A fitted model's guesses for real and hypothetical materials (not simulated directly)

At the ML-r²SCAN, quasi-harmonic to first order level, Li$_{5}$Al$_{3}$Ga$_{2}$Si$_{5}$C$_{6}$O$_{4}$ [P2$_{1}$/c, #14] shows an average linear CTE at 300 K (r2SCAN) of 8 ×10⁻⁶ K⁻¹. According to ML-r²SCAN, MnGaB [Pmmn, #59] has a mean linear CTE at 300 K of 14 ×10⁻⁶ K⁻¹. At the ML-r²SCAN level, TbOsO$_{4}$ [P2$_{1}$/c, #14] shows a mean linear CTE at 300 K of 4 ×10⁻⁶ K⁻¹. According to ML-r²SCAN+rVV10, AuSe$_{2}$ [Pmn2$_{1}$, #31] has a mean linear CTE at 300 K of 12 ×10⁻⁶ K⁻¹. At the ML-r²SCAN level, Hf$_{4}$N [Cmce, #64] shows a mean linear CTE at 300 K of 6 ×10⁻⁶ K⁻¹. According to ML-r²SCAN+rVV10, quasi-harmonic to first order, Mg$_{3}$V$_{2}$O$_{8}$ [Cmce, #64] has an average linear CTE at 300 K (r2SCAN) of 8 ×10⁻⁶ K⁻¹. At the ML-r²SCAN level, AlGe$_{2}$ [Cmce, #64] shows a mean linear CTE at 300 K of 10 ×10⁻⁶ K⁻¹. According to ML-r²SCAN, Tm$_{2}$Si$_{4}$NiGe$_{2}$ [Cmce, #64] has a mean linear CTE at 300 K of 11 ×10⁻⁶ K⁻¹. At the ML-r²SCAN level, Li$_{15}$Mg$_{5}$N$_{3}$Cl [P4$_{2}$/mnm, #136] shows a mean linear CTE at 300 K of 26 ×10⁻⁶ K⁻¹. According to ML-r²SCAN, quasi-harmonic to first order, Ca$_{2}$Mg$_{5}$P$_{3}$N$_{2}$ [I4/mmm, #139] has an average linear CTE at 300 K (r2SCAN) of 13 ×10⁻⁶ K⁻¹. According to ML-r²SCAN, Ca3Al2N4 [Pnna] has a mean linear CTE at 300 K of 9 ×10⁻⁶ K⁻¹. According to ML-r²SCAN, quasi-harmonic to first order, Y$_{2}$WO$_{6}$ [P4$_{2}$/mnm, #136] has an average linear CTE at 300 K (r2SCAN) of 4 ×10⁻⁶ K⁻¹.